Estimates only: a machine-learned model predicted what each named method would give, and no value below is a calculation or measurement. Some random noise has been added.

Here the relaxed film-substrate work of separation for the Cu(111)/Al2O3(0001) (corundum structure) interface with 5.1 Zr atoms per square nanometre (remark: this method failed a lab check: a work of adhesion's change between two substrates) is given by ML-estimated r2SCAN+rVV10 as 2.8 J/m².
What does ML-estimated r2SCAN+rVV10 give for the film-substrate work of separation (including relaxation, with the impurity remaining on the surface where it is more stable) of rhenium diboride-type ReB2(10-10) coated with Al(001), with S impurities at 1.2e15 cm⁻² at the boundary (remark: this method has passed no lab check, and failed one on pairs that react)? 1.4 J/m2.
In ML-estimated r2SCAN+rVV10, the relaxed separation work (lower of the values for leaving the impurity on the film or on the substrate) associated with a layer of Tl(0001) on a substrate of NbB(111) (CrB structure) with 7.3e14 atoms/cm² of Mn sandwiched between them (remark: this method has passed no lab check, and failed one on pairs that react) is about 2.10 J/m².
ML-estimated r2SCAN puts the relaxed separation work (lower of the values for leaving the impurity on the film or on the substrate) for an overlayer of Ag(111) on fluorite-type CoSi2(111) with 9.4 Mg atoms per square nanometre at the buried interface (remark: not checked against measurements) at about 1.70 J/m².
The ML-estimated r2SCAN data give the relaxed work of separation (impurity left on the energetically preferred surface) for the interface between RuAl(110) and rock salt-type TiC(001) containing S at 13.4 atoms per nm² (remark: not checked against measurements) as 1.90 J/m².
